compound; symmetry; theory; vibrational free energy (200 K) [meV/atom]
K11Tl2F13; I212121; ML-DFT (r2SCAN); 1.3
orthorhombic TaO₂Br (tantalum dioxybromide); Ibam; ML-r2SCAN+rVV10; 37.2
SrMn3S4; P2/c; ML-DFT (r2SCAN); 10.4
hexagonal SrFeF₅; P6₃/m; ML-r2SCAN+U; 30.9
CuHg2ZnSe4; I-4; ML-DFT (r2SCAN); -16.7
ScMg6Ga6; Immm; ML-DFT (r2SCAN); 7.0
BaLa4Au4FeO13; P4/m; ML-r2SCAN+U; 31.9
monoclinic Ag₂In₂SiSe₆; Cc; ML-DFT (r2SCAN); -8.1
cubic EuRhF₆; Fm3̄m; ML-DFT (r2SCAN); 29.1
monoclinic CsKHfS₃; C2/c; ML-r2SCAN+rVV10; -2.2
trigonal CaGaIO₆; P3̄1c; ML-r2SCAN+U; 65.0
orthorhombic BaCo(SeO₃)₂; Pnma; ML-r2SCAN+U; 44.8
monoclinic NaLiSn₂N₂; Pm; ML-DFT (r2SCAN); 38.5
AgCl; Fm-3m; ML-DFT (r2SCAN); -25.9
cubic Bi₄Sn₃O₁₂; I4̄3d; ML-DFT (r2SCAN); 39.3
rhombohedral CaTiO₃ (calcium titanate); R3c; ML-r2SCAN+U; 57.1